Estimated by a model fitted to DFT

compound  functional  remark  result
MgAg(100) (Pm-3m) on top of Ca3GeO(121) (Imma)  ML-predicted r2SCAN+rVV10  this method failed a lab check: work of separation  interface separation energy 1.36 J/m²
Fm-3m Ir(110) on Fm-3m Ar(110)  ML-predicted r2SCAN+rVV10  this method failed a lab check: work of separation  interface separation energy 0.24 J/m²
Pm(0001) (P63/mmc) on top of TaB2(0001) (P6/mmm)  ML-predicted r2SCAN+rVV10  -  interface separation energy 3.83 J/m²
Sr2TiO4(001) (I4/mmm) on top of Ba2PdF6(100) (Cmce)  ML-predicted r2SCAN+rVV10  -  interface separation energy 0.84 J/m²
TaRu(111) (P4/mmm) on top of TiAlN2(001) (P4/mmm) [rock salt (100)]  ML-predicted r2SCAN+rVV10  -  interface separation energy 3.37 J/m²
RuO2(110) (P42/mnm) on top of BaS(100) (Fm-3m)  ML-predicted r2SCAN+rVV10  this method failed a lab check: work of separation  interface separation energy 0.96 J/m²
Hf2Ge(101) (I4/mcm) on top of PrHg(110) (Pm-3m)  ML-predicted r2SCAN+rVV10  -  interface separation energy 2.12 J/m²
Pt(111) (Fm-3m) on top of AlInP2(100) (P-4m2) [zincblende (110)]  ML-predicted r2SCAN+rVV10  this method failed a lab check: work of separation  interface separation energy 3.21 J/m²
ZrMo2(111) (Fd-3m) on top of Ag(111) (Fm-3m)  ML-predicted r2SCAN+rVV10  -  interface separation energy 3.03 J/m²
GdGaO3(100) (Pnma) on top of Zn2PN3(100) (Cmc21)  ML-predicted r2SCAN+rVV10  -  interface separation energy 1.22 J/m²
I41/amd WB(001) on R-3c AlF3(01-12)  ML-predicted r2SCAN+rVV10  this method failed a lab check: work of separation  interface separation energy 0.49 J/m²
Ca4Sb2O(001) (I4/mmm) on top of Ba4As2O(001) (I4/mmm)  ML-predicted r2SCAN+rVV10  -  interface separation energy 0.57 J/m²
BeSiN2(010) (Pna21) on top of CdAs2O6(10-10) (P-31m)  ML-predicted r2SCAN+rVV10  -  interface separation energy 3.58 J/m²
NaLuS2(0001) (R-3m) on top of Cu2HgSiSe4(010) (Pmn21)  ML-predicted r2SCAN+rVV10  -  interface separation energy 0.39 J/m²
InTe(111) (Fm-3m) on top of Ti3SiC2(0001) (P63/mmc)  ML-predicted r2SCAN+rVV10  -  interface separation energy 2.85 J/m²
IrSi(011) (Pnma) on top of TiAlN2(001) (P4/mmm) [rock salt (100)]  ML-predicted r2SCAN+rVV10  -  interface separation energy 2.55 J/m²
Mo3B2(110) (P4/mbm) on top of RbO(011) (Immm)  ML-predicted r2SCAN+rVV10  this method failed a lab check: work of separation  interface separation energy 0.73 J/m²
Cu3Au(111) on top of rock salt-type NaF(110)  ML-predicted r2SCAN+rVV10  this method failed a lab check: a work of adhesion's change between two substrates  work of interfacial separation per unit area 0.58 J/m²
TiN(100) (Fm-3m) on top of CoGe(110) (C2/m)  ML-predicted r2SCAN+rVV10  -  interface separation energy 2.37 J/m²
Pd2Si(10-10) (P-62m) on top of NiSi(011) (Pnma)  ML-predicted r2SCAN+rVV10  -  interface separation energy 3.03 J/m²
TaNi2(110) (I4/mmm) on top of Ca(110) (Fm-3m)  ML-predicted r2SCAN+rVV10  -  interface separation energy 2.25 J/m²
I23 Bi12GeO20(100) on Pm-3m Sr3BiN(100)  ML-predicted r2SCAN+rVV10  -  interface separation energy 1.44 J/m²
Ce(111) on top of ilmenite-type MgTiO3(0001)  ML-predicted r2SCAN+rVV10  this method failed a lab check: a work of adhesion's change between two substrates  work of interfacial separation per unit area 1.7 J/m²
Ti3AlN(111) (Pm-3m) on top of AlF3(10-11) (R-3c)  ML-predicted r2SCAN+rVV10  this method failed a lab check: work of separation  interface separation energy 1.43 J/m²
RuB2(001) (Pmmn) on top of Ni(100) (Fm-3m)  ML-predicted r2SCAN+rVV10  -  interface separation energy 3.66 J/m²
P4/mmm MnGa(001) on P6/mmm YGa2(11-20)  ML-predicted r2SCAN+rVV10  -  interface separation energy 2.9 J/m²
Sr(0001) (P63/mmc) on top of Si(110) (Fd-3m)  ML-predicted r2SCAN+rVV10  this method failed a lab check: work of separation  interface separation energy 2.1 J/m²
Ir3Si4(100) (Pnma) on top of PtGe2(110) (Pnnm)  ML-predicted r2SCAN+rVV10  -  interface separation energy 2.1 J/m²
MgTe2(100) (Pa-3) on top of Ca2Ta2O7(100) (Fd-3m)  ML-predicted r2SCAN+rVV10  -  interface separation energy 1.05 J/m²
Ni(001) on top of TiSi2(001) (C54 type)  ML-predicted r2SCAN+rVV10  this method has passed no lab check, and failed one on pairs that react  work of interfacial separation per unit area 5.1 J/m²
Mn2Au(001) (I4/mmm) on top of Rb3AuO(110) (Pm-3m)  ML-predicted r2SCAN+rVV10  this method failed a lab check: work of separation  interface separation energy 1.04 J/m²
Pnnm CaBr2(010) on Pnnm InS(010)  ML-predicted r2SCAN+rVV10  -  interface separation energy 0.5 J/m²